Output of a DFT surrogate for possibly hypothetical materials.

formula	space group	functional	predicted E<sub>g</sub> [eV]
Si<sub>3</sub>P<sub>4</sub>	P-43m, No. 215	ML-hybrid DFT (HSE06)	0.89
CaMgPd<sub>4</sub>Se<sub>6</sub>	F-43m, No. 216	ML-hybrid DFT (HSE06)	0.73
Ra<sub>2</sub>MnTaO<sub>6</sub>	P-1, No. 2	ML-hybrid DFT (HSE06)	2.61
Be<sub>5</sub>PN<sub>5</sub>	Pbcm, No. 57	ML-hybrid DFT (HSE06)	4.90
InGa5N6	P3m1	ML-hybrid DFT (HSE06)	2.27
Tl<sub>2</sub>Sr(CO<sub>3</sub>)<sub>2</sub>	R-3m, No. 166	ML-hybrid DFT (HSE06)	4.71
Ca4Ti3O10	I4/mmm	ML-GW (G₀W₀@r²SCAN)	3.84
C<sub>10</sub>H<sub>10</sub>NiN<sub>4</sub>O<sub>10</sub>	P-1, No. 2	ML-hybrid DFT (HSE06)	3.64
Hf<sub>3</sub>Pt<sub>2</sub>CuInSn<sub>2</sub>	Imm2, No. 44	ML-GW (G₀W₀@r²SCAN)	0.76
Ba<sub>2</sub>Y<sub>2</sub>Hf<sub>3</sub>In<sub>12</sub>O<sub>28</sub>	P-4m2, No. 115	ML-hybrid DFT (HSE06)	0.18
CsK2Ca2Cl7	I4/mmm	ML-hybrid DFT (HSE06)	6.48
CsBiMoSe<sub>5</sub>	Pmna, No. 53	ML-hybrid DFT (HSE06)	1.38
SeO<sub>2</sub>Cl<sub>2</sub>	Fdd2, No. 43	ML-hybrid DFT (HSE06)	4.41
TaNiPd<sub>4</sub>Se<sub>6</sub>	Pm, No. 6	ML-hybrid DFT (HSE06)	0.00
HfIn<sub>2</sub>O<sub>5</sub>	Pnma, No. 62	ML-hybrid DFT (HSE06)	3.22
ZnCo<sub>2</sub>SiO<sub>4</sub>	Cm, No. 8	ML-hybrid DFT (HSE06)	1.05